Within ML-r2SCAN+rVV10, a film of orthorhombic Mo₂C (010) on rutile RuO₂ (110) (remark: this method failed a lab check) is found to have a work of separation (WoS) of 3.85 J m⁻².
Within ML-r2SCAN+rVV10, a film of tetragonal CoPt (100) on hexagonal Nb₂AlC (0001) (remark: this method failed a lab check) is found to have a work of separation (WoS) of 5.48 J m⁻².
Within ML-r2SCAN+rVV10, a film of hcp Er (101̄1) on monoclinic ZrO₂ (111̄) (remark: this method failed a lab check) is found to have a work of separation (WoS) of 2.29 J m⁻².
a film of monoclinic NbSb₂ (101̄) on tetragonal CuGaS₂ (110) was studied in ML-r2SCAN+rVV10 (remark: this method failed a lab check), where its work of separation (WoS) equals 0.46 J m⁻².
a film of rock-salt LaBi (100) on zinc-blende ZnTe (110) was studied in ML-r2SCAN+rVV10 (remark: this method failed a lab check), where its work of separation (WoS) equals 0.44 J m⁻².
Within ML-r2SCAN+rVV10, a film of cubic NiAl (110) on orthorhombic Ba₂PdF₆ (100) (remark: this method failed a lab check) is found to have a work of separation (WoS) of 1.04 J m⁻².
Within ML-r2SCAN+rVV10, a film of cubic K₂SiF₆ (110) on cubic InP (110) (remark: this method failed a lab check) is found to have a work of separation (WoS) of 0.28 J m⁻².
Within ML-r2SCAN+rVV10, a film of cubic YB₆ (111) on 4H SiC (101̄0) (remark: this method failed a lab check) is found to have a work of separation (WoS) of 2.58 J m⁻².
Within ML-r2SCAN+rVV10, a film of orthorhombic Sr₃As₄ (010) on rhombohedral IrF₃ (101̄1) (remark: this method failed a lab check) is found to have a work of separation (WoS) of 2.61 J m⁻².
a film of fcc Ag (111) on tetragonal CrO₂ (101) was studied in ML-r2SCAN+rVV10 (remark: this method failed a lab check), where its work of separation (WoS) equals 1.42 J m⁻².
Within ML-r2SCAN+rVV10, a film of bcc Na (111) on trigonal Ti₃O (0001) (remark: this method failed a lab check) is found to have a work of separation (WoS) of 1.35 J m⁻².
a film of antiperovskite Ti₃AlN (100) on hexagonal LaZn₅ (112̄1) was studied in ML-r2SCAN+rVV10 (remark: this method failed a lab check), where its work of separation (WoS) equals 2.60 J m⁻².
Within ML-r2SCAN+rVV10, a film of orthorhombic Cu₂GeTe₃ (010) on cubic BAs (110) (remark: this method failed a lab check) is found to have a work of separation (WoS) of 0.79 J m⁻².
Within ML-r2SCAN+rVV10, a film of cubic GaAs (110) on Ruddlesden-Popper Ba₂ZrS₄ (001) (remark: this method failed a lab check) is found to have a work of separation (WoS) of 0.43 J m⁻².
a film of GaSe (0001) [P6₃/mmc] on α-B₆O (101̄1) was studied in ML-r2SCAN+rVV10 (remark: this method failed a lab check), where its work of separation (WoS) equals 0.62 J m⁻².
Within ML-r2SCAN+rVV10, a film of cubic antiperovskite Ca₃PN (110) on cubic ZnSe (110) (remark: this method failed a lab check) is found to have a work of separation (WoS) of 0.93 J m⁻².
Within ML-r2SCAN+rVV10, Fdd2 Y3Ge5(011) on P213 PtAl(110) (remark: this method failed a lab check) is found to have a work of separation (WoS) of 2.57 J m⁻².
a film of rhombohedral Sb₂Te₃ (0001) on α-Mg₃Sb₂ (101̄1) was studied in ML-r2SCAN+rVV10 (remark: this method failed a lab check), where its work of separation (WoS) equals 0.40 J m⁻².
Within ML-r2SCAN+rVV10, R-3m MgCN2(01-12) on P42/nmc Zn3P2(001) (remark: this method failed a lab check) is found to have a work of separation (WoS) of 0.49 J m⁻².
Within ML-r2SCAN+rVV10, Fd-3m YPt2(110) on F-43m BN(110) (remark: this method failed a lab check) is found to have a work of separation (WoS) of 1.60 J m⁻².
a film of orthorhombic InGaN₂ (010) [wurtzite (10-10)] on cubic CsPbF₃ (110) was studied in ML-r2SCAN+rVV10 (remark: this method failed a lab check), where its work of separation (WoS) equals 1.01 J m⁻².
Within ML-r2SCAN+rVV10, a film of cubic Ni₃Ge (110) on β-K₂SO₄ (010) (remark: this method failed a lab check) is found to have a work of separation (WoS) of 0.81 J m⁻².
a film of hexagonal TaB₂ (101̄1) on hexagonal PtSb (101̄0) was studied in ML-r2SCAN+rVV10 (remark: this method failed a lab check), where its work of separation (WoS) equals 1.40 J m⁻².
a film of cubic CsBr (110) on orthorhombic IrGe (001) was studied in ML-r2SCAN+rVV10 (remark: this method failed a lab check), where its work of separation (WoS) equals 0.46 J m⁻².
Im-3 IrP3(110) on Pnma YScO3(100) was studied in ML-r2SCAN+rVV10 (remark: this method failed a lab check), where its work of separation (WoS) equals 1.55 J m⁻².
Within ML-r2SCAN+rVV10, Fm-3m CaS(100) on Fm-3m SrO(100) (remark: this method failed a lab check) is found to have a work of separation (WoS) of 0.51 J m⁻².
a film of tetragonal AgIn₅Se₈ (001) on cubic CdTe (100) was studied in ML-r2SCAN+rVV10 (remark: this method failed a lab check), where its work of separation (WoS) equals 0.53 J m⁻².
Fm-3m Ir(100) on P-3m1 ZrTe2(0001) was studied in ML-r2SCAN+rVV10 (remark: this method failed a lab check), where its work of separation (WoS) equals 1.70 J m⁻².
Within ML-r2SCAN+rVV10, P42/mnm GeO2(101) on P3121 BaZnO2(10-10) (remark: this method failed a lab check) is found to have a work of separation (WoS) of 1.73 J m⁻².
P63/mmc Cr2AlC(0001) on I4/mmm WSi2(001) was studied in ML-r2SCAN+rVV10 (remark: this method failed a lab check), where its work of separation (WoS) equals 5.07 J m⁻².
Within ML-r2SCAN+rVV10, a film of rock-salt TbAs (100) on orthorhombic Ag₂SO₄ (001) (remark: this method failed a lab check) is found to have a work of separation (WoS) of 1.18 J m⁻².
Im-3m Fe(111) on P21 Te2O5(100), fit 3 was studied in ML-r2SCAN+rVV10 (remark: this method failed a lab check), where its work of separation (WoS) equals 3.22 J m⁻².